Machine-learning estimates, not calculations

surrogate HSE06 gives a pair made of a copper interstitial and a vanadium interstitial in silicon-I (remark: shallow levels aren't counted) a (2+/1+) defect level above the top of the valence band of 0.48 eV.
estimated HSE06 gives a Be_Al substitution paired with an extra, interstitial potassium atom in 2H-AlN (remark: shallow levels aren't counted) a +1/0 thermodynamic level (from VBM) of 0.46 eV.
ML-estimated HSE06 predicts that calcium in place of one indium atom paired with silicon at an indium site in crystalline InGaZnO4, with Ga and Zn ordered in rows (remark: shallow levels aren't counted) has a transition level above valence band (+2/+1) of 0.01 eV.
surrogate r2SCAN gives vacancy-mediated Fe_Zn (V_Zn partner) carrying total charge +1 in zinc-blende ZnTe a migration barrier of 1.54 eV.
ML-r2SCAN gives substitutional Si on the O sublattice diffusing with a O vacancy, q = -2 in Al2O3 (space group C2/m) (θ-phase) a diffusion barrier of 4.29 eV.
ML-predicted HSE06 gives Zn substituting for Sn beside Mg replacing a Sn atom in rutile SnO2 (remark: shallow levels aren't counted) a transition level above valence band (+1/0) of 0.26 eV.
ML-r2SCAN gives the +3 state of mobile interstitial Ni in ZrO2 (space group P42/nmc) (tetragonal) a migration barrier of 2.41 eV.
ML-predicted HSE06 predicts that the nearest-neighbour configuration of the Au_Si substitutional defect and Sc on the Si sublattice in 4H-SiC has a binding energy (positive if they attract) (Au_Si(+1) + Sc_Si(0) → Au_Si–Sc_Si(+1)) of 0.39 eV.